Machine-learning estimates, not calculations

1. 4H-silicon carbide, F-Al pair (F$_{C}$–Al$_{Si}$): ML-predicted HSE06 E$_{bind}$ for Al$_{Si}^{-1}$ + F$_{C}^{+1}$ ⇌ (Al$_{Si}$-F$_{C}$)$^{0}$ (isolated defects minus complex) 1.39 eV
2. monoclinic gallium oxide, Sn-P pair (Sn$_{Ga}$–P$_{Ga}$): surrogate HSE06 E$_{bind}$ for P$_{Ga}^{0}$ + Sn$_{Ga}^{+1}$ ⇌ (P$_{Ga}$-Sn$_{Ga}$)$^{+1}$ (isolated defects minus complex) 0.24 eV